Machine-learning estimates, not calculations

Q: What does ML-predicted r2SCAN+rVV10 give for a film of ε-GaSe (0001) on magnesium silicide (111)?
A: The work of separation is 0.36 J/m².

Task: estimate the ML-predicted r2SCAN+rVV10 result for the interface between copper (111) and hafnium monosilicide (111) (FeB structure) (remark: this method has passed no lab check, and failed one on pairs that react).
Answer: work of separation 2.94 J/m²

Q: What does ML-predicted r2SCAN+rVV10 give for a film of potassium (110) on hafnium (0001)?
A: The work of separation is 0.94 J/m².

Task: estimate the ML-predicted r2SCAN+rVV10 result for the interface between rhodium (001) and tungsten monoboride (110) (α-MoB structure) (remark: this method has passed no lab check, and failed one on pairs that react).
Answer: work of separation 4.89 J/m²

Q: What does ML-predicted r2SCAN+rVV10 give for I-4 ZnIn2Te4(100) on Fd-3m ZnRh2O4(100)?
A: The work of separation is 1.38 J/m².

Q: What does ML-predicted r2SCAN+rVV10 give for Pm-3m AuZn(100) on R-3m RbSmS2(10-14) (remark: this method failed a lab check: work of separation)?
A: The work of separation is 1.07 J/m².

Q: What does ML-predicted r2SCAN+rVV10 give for P4/mmm CoPt(100) on P-3m1 CaCd2As2(0001) (remark: this method failed a lab check: work of separation)?
A: The work of separation is 2.27 J/m².

Task: estimate the ML-predicted r2SCAN+rVV10 result for P4/mmm FePt(101) on P63/mmc LaSeF(0001) (remark: this method failed a lab check: work of separation).
Answer: work of separation 0.95 J/m²

Q: What does ML-predicted r2SCAN+rVV10 give for a film of chromium aluminum carbide (101̄0) on SrN₆ (011) (remark: this method failed a lab check: work of separation)?
A: The work of separation is 0.55 J/m².

Q: What does ML-predicted r2SCAN+rVV10 give for a film of holmium (0001) on copper antimony disulfide (001) (remark: this method failed a lab check: work of separation)?
A: The work of separation is 3.37 J/m².

Task: estimate the ML-predicted r2SCAN+rVV10 result for a film of Ti₃O (0001) on niobium diboride (0001).
Answer: work of separation 8.08 J/m²

Task: estimate the ML-predicted r2SCAN+rVV10 result for P-42m AgIn5Se8(001) on Pmmm KAuO2(010).
Answer: work of separation 0.4 J/m²

Q: What does ML-predicted r2SCAN+rVV10 give for a film of LaZn₅ (0001) on La₄Ti₃O₁₂ (0001) (remark: this method failed a lab check: work of separation)?
A: The work of separation is 1.45 J/m².

Task: estimate the ML-predicted r2SCAN+rVV10 result for a film of hexagonal cobalt (101̄1) on MgMoN₂ (101̄2) (remark: this method failed a lab check: work of separation).
Answer: work of separation 2.75 J/m²

Q: What does ML-predicted r2SCAN+rVV10 give for a film of strontium peroxide (001) on silica (001) (P4₁2₁2)?
A: The work of separation is 1.64 J/m².

Q: What does ML-predicted r2SCAN+rVV10 give for a film of Ti₅Si₄ (100) on strontium yttrium oxide (100) (remark: this method failed a lab check: work of separation)?
A: The work of separation is 2.04 J/m².